Machine-learning estimates, not calculations

## tetragonal Hf₂Ge(101) deposited on monoclinic As₂Te₃(100)
ML-predicted r2SCAN+rVV10 results
remark: this method failed a lab check: work of separation
work of separation per unit area: 1.95 J m⁻²

## cubic VN(100) deposited on tetragonal CuAu(001)
ML-predicted r2SCAN+rVV10 results
work of separation per unit area: 2.75 J m⁻²

## cubic NbC(100) deposited on triclinic HfZrO₄(110) [baddeleyite (110)]
ML-predicted r2SCAN+rVV10 results
remark: this method failed a lab check: work of separation
work of separation per unit area: 1.21 J m⁻²

## Pmmn RuB2(001) on I41/amd ZrSiO4(110)
ML-predicted r2SCAN+rVV10 results
remark: this method failed a lab check: work of separation
work of separation per unit area: 1.44 J m⁻²

## A15 Nb₃Au(111) deposited on cubic FeRh(111)
ML-predicted r2SCAN+rVV10 results
work of separation per unit area: 4.45 J m⁻²

## orthorhombic Rb₂P₃(001) deposited on tetragonal HgCdTe₂(001) [zincblende (100)]
ML-predicted r2SCAN+rVV10 results
work of separation per unit area: 0.37 J m⁻²

## I-43d Cu15Si4(110) on Pm-3m LiTl(110)
ML-predicted r2SCAN+rVV10 results
work of separation per unit area: 2.03 J m⁻²

## η′-Cu₆Sn₅(100) deposited on orthorhombic Pd₂B(110)
ML-predicted r2SCAN+rVV10 results
work of separation per unit area: 2.42 J m⁻²

## tetragonal MnIr(110) deposited on monoclinic NbTe₂(10-1)
ML-predicted r2SCAN+rVV10 results
work of separation per unit area: 1.85 J m⁻²

## P6/mmm MgB2(10-10) on Fm-3m Tl2PtCl6(111)
ML-predicted r2SCAN+rVV10 results
remark: this method failed a lab check: work of separation
work of separation per unit area: 1.7 J m⁻²

## trigonal Ti₃O(0001) deposited on hexagonal BeO(0001)B
ML-predicted r2SCAN+rVV10 results
remark: this method failed a lab check: work of separation
work of separation per unit area: 3.3 J m⁻²

## orthorhombic PtGe(001) deposited on tetragonal Cu₂HgSiTe₄(103)
ML-predicted r2SCAN+rVV10 results
remark: this method failed a lab check: work of separation
work of separation per unit area: 1.13 J m⁻²

## rock salt-structured MgO(001)/Pd(001) interface
ML-predicted r2SCAN+rVV10 results
remark: this method failed a lab check: a work of adhesion's change between two substrates
interface separation energy: 1.04 J m⁻²

## cubic TiC(100) deposited on anti-Ruddlesden-Popper Ca₄P₂O(001)
ML-predicted r2SCAN+rVV10 results
remark: this method failed a lab check: work of separation
work of separation per unit area: 0.8 J m⁻²

## rock salt-structured NaF(001)/K(110) interface
ML-predicted r2SCAN+rVV10 results
remark: this method failed a lab check: a work of adhesion's change between two substrates
interface separation energy: 0.21 J m⁻²

## rhombohedral PdCoO₂(0001) deposited on monoclinic ZrTe₃(001)
ML-predicted r2SCAN+rVV10 results
work of separation per unit area: 2.47 J m⁻²